ML estimates (not simulated directly)

When K7TaN4 (Pmn21) is calculated with ML-r²SCAN+rVV10, the predicted minimum direct energy gap is 1.62 eV.
When RbAlO₂ (rubidium aluminate) (Cc, #9) is calculated with ML-r2SCAN, the predicted minimum direct energy gap is 4.48 eV.
When Ge2OF2 (P42/nmc) is calculated with ML-r2SCAN, the predicted minimum direct energy gap is 3.51 eV.
When C₁₈H₁₀BrFNNiSe₁₀ (P1, #1) is calculated with ML-r²SCAN+rVV10, the predicted minimum direct energy gap is 0.44 eV.
When CaMnNiO₄ (Pmc2₁, #26) is calculated with ML-r²SCAN+U, the predicted minimum direct energy gap is 1.17 eV.
We ran ML-r2SCAN on F₁₆K₃Mg₃NaTl₆ (P1, #1) and found that its predicted minimum direct energy gap is 4.18 eV.
We ran ML-r²SCAN+rVV10 on C₁₀Cl₅O₂Rb₇ (Cc, #9) and found that its predicted minimum direct energy gap is 3.32 eV.
When BiBr₆Cl₂Pa (C2, #5) is calculated with ML-HSE06, the predicted minimum direct energy gap is 3.32 eV.
When Se₂SmTl (P6₃/mmc, #194) is calculated with ML-HSE06 (remark: 4f levels left out), the predicted minimum direct energy gap is 2.54 eV.
When CaO₆TaV (P4₂nm, #102) is calculated with ML-HSE06, the predicted minimum direct energy gap is 2.71 eV.
We ran ML-r²SCAN+rVV10 on Mg2Th4SnSe12 (P-1) and found that its predicted minimum direct energy gap is 1.13 eV.
We ran ML-HSE06 on Ag₂Ba₄O₅ (R-3m, #166) and found that its predicted minimum direct energy gap is 3.37 eV.
We ran ML-HSE06 on GaHfO₆Sb (I-4, #82) and found that its predicted minimum direct energy gap is 4.67 eV.
When AcO₆Rb₃Rh₂ (P-3m1, #164) is calculated with ML-HSE06, the predicted minimum direct energy gap is 3.00 eV.
We ran ML-HSE06 on LiGaI₄ (lithium tetraiodogallate) (P2₁/c, #14) and found that its predicted minimum direct energy gap is 3.47 eV.
We ran ML-HSE06 on C₁₄H₁₄CdO₈ (P-1, #2) and found that its predicted minimum direct energy gap is 3.71 eV.